However they are worded, all statements below give machine-learned estimates of the named method's results, not calculations or measurements. Some random noise has been added.

For the interface segregation energy (referenced to the dopant inside the semiconductor, negative if the best interface site attracts it) for Be at a site normally held by Si at the LaZn4 (relaxed from COD 2018489)/Si(001) interface (remark: an idealized interface), the ML-predicted r2SCAN meta-GGA value is -1.8 eV.
For reference, the ML-predicted r2SCAN meta-GGA energy of segregation (dopant at the optimal interface site minus dopant in the semiconductor) for the In/Ge(110) heterointerface hosting one P atom in place of a host Ge atom (remark: an idealized interface) is about -1.23 eV.
The ML-predicted r2SCAN meta-GGA interface segregation energy (referenced to the dopant inside the semiconductor, negative if the best interface site attracts it) for substitutional Sn at an interface site in the YGa2/Si(111) stack (remark: an idealized interface) is about -0.1 eV.
For the dopant segregation energy (positive if the dopant prefers the semiconductor interior to every interface site) of the Ir (fcc)/Si(111) heterointerface hosting an extra Pt atom between lattice sites (remark: an idealized interface), ML-predicted r2SCAN meta-GGA yields about -3.38 eV.
Q: What is the ML-predicted r2SCAN meta-GGA solute segregation energy (energy with the dopant at its preferred interface site less that with it in the semiconductor) for one O atom in an interstitial position at the buried interface of a-Al2O3-covered Si(001) (remark: an idealized interface; a learned potential made the glass)? A: -0.43 eV.
The short answer is that the ML-predicted r2SCAN meta-GGA segregation energy for Zn on the Si sublattice at the interface between HfNi2Si2 and Si(001) (remark: an idealized interface) is -2.1 eV.
The ML-predicted r2SCAN meta-GGA functional places the segregation energy (minimum dopant energy over interface sites minus its energy within the semiconductor) for a substitutional Al atom sitting between the ZrAg film and the Si(001) surface (remark: an idealized interface) at about -1.86 eV.
In this work, the segregation energy (energy change on moving the dopant from inside the semiconductor to its most stable interface site) for the Cr_i defect located at the Si(110)/ZrSi (FeB type) boundary (remark: an idealized interface) at the ML-predicted r2SCAN meta-GGA level is -2.6 eV.
Q: What is the ML-predicted r2SCAN meta-GGA segregation energy (minimum dopant energy over interface sites minus its energy within the semiconductor) for an interface between ReSi and Si(111) containing one Ti atom in an interstitial position (remark: an idealized interface)? A: -1.4 eV.
[ML-predicted r2SCAN meta-GGA] The best-site segregation energy for In substituting for Ge at the buried interface of Zr (hcp)-covered Ge(111) (remark: an idealized interface) is about -1.0 eV.
